{"formula": "Ag9 Au2 Sb1", "sg": "No. 123", "case": "neutral Sb vacancy (VSb), antimony-rich environment", "xc": "ML-r2SCAN meta-GGA", "energy of formation [eV]": 0.7}
{"formula": "Ga1 La1 O3", "sg": "No. 62", "xc": "ML-HSE06 hybrid DFT", "optical permittivity ε_opt": 4.3}
{"formula": "CuAu (101) on a C40-structured TaSi2 (10−11) substrate", "xc": "ML-r2SCAN+rVV10", "remark": "this method failed a lab check", "ideal work of separation [J/m2]": 2.8}
{"formula": "CuZn (110) on a CrB-structured NbB (010) substrate", "xc": "ML-r2SCAN+rVV10", "remark": "this method failed a lab check", "ideal work of separation [J/m2]": 3.6}
{"formula": "film of ZrC (100) (Fm-3m) on SiC (110) (F-43m)", "xc": "ML-r2SCAN+rVV10", "remark": "this method failed a lab check", "ideal work of separation [J/m2]": 2.3}
{"formula": "film of PtS (101) (P4_2/mmc) on AlGaN2 (100) (Pmc2_1) [wurtzite (11-20)]", "xc": "ML-r2SCAN+rVV10", "remark": "this method failed a lab check", "ideal work of separation [J/m2]": 1.5}
{"formula": "Ba3 O9 Yb4(2-1-13) surface", "sg": "No. 146", "case": "from the bulk band edges", "xc": "ML-r2SCAN meta-GGA", "valence band maximum below the vacuum level [eV]": 3.8}
{"formula": "Na1 P1 Zn1", "sg": "No. 129", "case": "Al atom occupying a Zn lattice site (AlZn)", "xc": "ML-DD-RSH-CAM", "remark": "further charges may be stable", "(0/+) thermodynamic transition level above the valence band edge [eV]": 1.9}
{"formula": "pentlandite-type Co8PdS8(331) surface", "xc": "ML-r2SCAN meta-GGA", "OH adsorption energy (r2SCAN) [eV]": -0.1}
{"formula": "Sb4 Si3", "sg": "No. 166", "xc": "ML-rev-vdW-DF2", "E_form [eV per atom]": 0.2}
{"formula": "Al40 Ca15 Cu2 Fe3", "sg": "No. 191", "xc": "ML-r2SCAN meta-GGA", "plasma frequency [eV]": 2.5}
{"formula": "H4 K1 O5 Sb1(2-13) surface", "sg": "No. 2", "case": "from the bulk band edges", "xc": "ML-r2SCAN meta-GGA", "valence band maximum below the vacuum level [eV]": 6.8}
{"formula": "Ag1 Ca1 O9 P3", "sg": "No. 2", "xc": "ML-r2SCAN meta-GGA", "remark": "without LO-TO splitting", "ω_max(Γ) [1/cm]": 1289}
{"formula": "NbRh on InP(001)", "xc": "ML-r2SCAN with HSE06 band edges", "remark": "this method failed a lab check", "Ec − EF at the interface [eV]": 0.4}
{"formula": "Ca2OI2", "sg": "Ibam", "xc": "ML-r2SCAN and r2SCAN+rVV10", "optical permittivity ε_opt": 3.8}
{"formula": "F-43m InSb(100) on I-42d AgAlTe2(103), fit 4", "xc": "ML-r2SCAN+rVV10", "remark": "this method failed a lab check", "ideal work of separation [J/m2]": 1.1}
{"formula": "Co1 Ge1 O6 Te1", "sg": "No. 35", "xc": "ML-r2SCAN, quasi-harmonic to first order", "mean linear thermal expansion coefficient at room temperature from r2SCAN [ppm/K]": 6}
{"formula": "non-crystalline Zn32.2Te11.9O55.9", "xc": "ML-r2SCAN meta-GGA", "remark": "a learned potential made the glass", "ε(0)": 15}
{"formula": "half-Heusler NbIrSn", "xc": "ML-HSE06 hybrid DFT", "optical permittivity ε_opt": 18}
{"formula": "interface of LaxY1−xInO3 (x = 0.5) with BaSnxTi1−xO3 (x = 0.25), strained to PbSn0.5Ti0.5O3 (001)", "xc": "an ML model of a dielectric-dependent hybrid with spin–orbit coupling", "remark": "this method failed a lab check", "valence band lineup (La0.5Y0.5InO3 measured from BaSn0.25Ti0.75O3) [eV]": 0.1}
{"formula": "amorphous SiO2/HfO2 stack with an oxide layer whose cations are 50% lithium and 50% yttrium", "xc": "ML-r2SCAN meta-GGA", "remark": "a learned potential made the glass; this method failed a lab check; the HfO2 is largely crystalline", "ΔVT [V]": -0.67}
{"formula": "NiRhTaO6", "sg": "P-1", "xc": "ML-r2SCAN+U", "effective mass of a hole (m*h) [m_e]": 4}
{"formula": "film of YB4 (100) (P4/mbm) on AlSb (110) (F-43m)", "xc": "ML-r2SCAN+rVV10", "remark": "this method failed a lab check", "ideal work of separation [J/m2]": 1.8}
{"formula": "B1 V1", "sg": "No. 62", "case": "one boron and one vanadium atom with their lattice sites swapped, charge: 0", "xc": "ML-r2SCAN meta-GGA", "site-exchange energy for two neighboring atoms [eV]": 8.7}
{"formula": "As1 Cs2 Li1 Mg1 Se1", "sg": "No. 11", "xc": "ML-r2SCAN+rVV10", "shear modulus [GPa]": 13}
{"formula": "K0.5Na0.5NbO3/LaScO3 on K0.5Ag0.5Ta0.25Nb0.75O3(001)", "xc": "an ML model of a dielectric-dependent hybrid with spin–orbit coupling", "remark": "this method failed a lab check", "conduction band lineup (LaScO3 measured from K0.5Na0.5NbO3) [eV]": 3.2}
{"formula": "double perovskite Sr2YSbO6", "case": "Sn atom occupying a Sb lattice site (SnSb)", "xc": "ML-r2SCAN with HSE06 band edges", "remark": "further charges may be stable", "(-/0) thermodynamic transition level above the valence band edge [eV]": 1.2}
{"formula": "I-42d ZnGeP2(100) on I41/a AgTcO4(001)", "xc": "ML-r2SCAN+rVV10 with HSE06 band edges", "valence band lineup (ZnGeP2 measured from AgTcO4) [eV]": 1.9}
{"formula": "non-crystalline Al33.7Pb7.9O58.4", "xc": "ML-r2SCAN+rVV10", "remark": "a learned potential made the glass", "Young's modulus [GPa]": 100}
{"formula": "Na2 Rb2 S1 Se1", "sg": "No. 99", "xc": "ML-r2SCAN+rVV10", "CBM effective mass [m_e]": 0.3}
{"formula": "Hg1 O4 Sn1 Sr1", "sg": "No. 82", "xc": "ML-PBEsol+U", "remark": "without LO-TO splitting", "ω_max(Γ) [1/cm]": 661}
{"formula": "film of Fe2O3 (0001) (R-3c) on AgInS2 (110) (I-42d)", "xc": "ML-r2SCAN+rVV10", "remark": "this method failed a lab check", "ideal work of separation [J/m2]": 1.0}